Machine-learning estimates, not calculations

surrogate r2SCAN+rVV10 run on P-6m2 TaN(10-10)/Pmmn Ag3Sn(100) finished: work of separation W_sep = 1 J m-2
surrogate r2SCAN+rVV10 run on I-42m V3S(110)/Pm-3m TbHg(111) finished: work of separation W_sep = 2.6 J m-2
surrogate r2SCAN+rVV10 run on W(110) bonded to Y-terminated YB2(0001) (remark: this method has passed no lab check, and failed one on pairs that react) finished: work of separation W_sep = 3.3 J m-2
surrogate r2SCAN+rVV10 run on R-3m Ti8C5(01-12)/P4/mbm Mo3B2(100) finished: work of separation W_sep = 5 J m-2